Task: estimate the ML-r²SCAN result for LaB2At3Cl6 (space group P-31m) (temperature: 300).
Answer: mean κ_lat at room temperature with no phonon–isotope scattering (r2SCAN phonon BTE) 0.43 W/m·K

Q: What does ML-r²SCAN give for In₄TiSe₂S₆ (space group R3m)?
A: The elastic shear modulus is 21.8 GPa.

Task: estimate the ML-r²SCAN result for Si₃Ta₂Rh₃ (space group Immm).
Answer: unscreened plasma frequency 3.52 eV

Task: estimate the ML-r2SCAN+U result for Ag3InF6 (space group I4/mmm).
Answer: effective mass of holes 7.2 m₀